Approximate values: calculated results with some random noise added.

Modelling Ga substituting for Si in plane 5 (site 3, 4 Si neighbors) at the a-Ti₀.₅₀Si₀.₅₀/Si interface, wide sample 3 with approximate HSE06+SOC, one finds that the segregation energy E_seg from the bulk is -1.2 eV.
The table lists the approximate HSE06+SOC segregation energy E_seg from the bulk for Sn for Si in the film (site 1, with 3 Ti and 2 Si as neighbours) at a contact of amorphous Ti0.50Si0.50 on Si, sample 7 as about -0.88 eV.
The approximate r2SCAN (VASP, relaxed) result for the segregation energy E_seg from the bulk of As for Si in plane 3 (site 1, with 4 Si as neighbours) at a contact of amorphous Co0.50Si0.50 on Si, sample 2 is about -0.9 eV.
Note that the approximate HSE06+SOC segregation energy E_seg from the bulk for P_Si at the a-Ti₀.₅₀(Si,Ge)0.50/Si₀.₅Ge₀.₅ contact (sample 1, plane 3, site 1, neighbours: 2 Ge, 2 Si) is about -0.8 eV.
The table lists the approximate r2SCAN (VASP, relaxed, spin orbit: False) segregation energy E_seg from the bulk for the Sn-doped a-Zr₀.₅₀Si₀.₅₀/Si contact (sample 2, dopant on Si site 2 in the film, coordination 5 Zr + 1 Si) as about 0.07 eV.
In the approximate r2SCAN (VASP, relaxed) description of Sn_Si at the a-Ti₀.₅₀(Si,Ge)0.50/Si₀.₅Ge₀.₅ contact (sample 15, plane 1, site 1, neighbours: 3 Ge, 1 Si), the segregation energy E_seg from the bulk is about -0.49 eV.
System: B substituting for Si in plane 4 (site 1, 4 Si neighbors) at the a-Ti₀.₅₀Si₀.₅₀/Si interface, wide sample 1; functional: approximate r2SCAN (Ansatz, unrelaxed); segregation energy E_seg from the bulk: about -0.63 eV.
We consider a-Ti₀.₃₃Si₀.₆₇/Si (contact sample 1, dopant: P_Si, plane 5, site 1, NN: 4 Si), for which the approximate r2SCAN (VASP, relaxed, force limit: 0.01) segregation energy E_seg from the bulk is about -0.4 eV.
For Sb for Si in the film (site 1, with 2 Mo and 2 Si as neighbours) at a contact of amorphous Mo0.33Si0.67 on Si, sample 3, we find the approximate HSE06+SOC segregation energy E_seg from the bulk to be -1.46 eV.
